amorphous SiO2/HfO2 with a mixed-oxide dipole layer (75% V, 25% W) by ML-r2SCAN meta-GGA (remark: a learned potential made the glass; this method failed a lab check; the HfO2 is largely crystalline) -> threshold-voltage change (ΔV_TH) -0.221 V
amorphous SiO2/HfO2 gate stack with PO_x dipole layer by ML-r2SCAN meta-GGA (remark: a learned potential made the glass; this method failed a lab check; the HfO2 is largely crystalline) -> threshold-voltage change (ΔV_TH) -0.478 V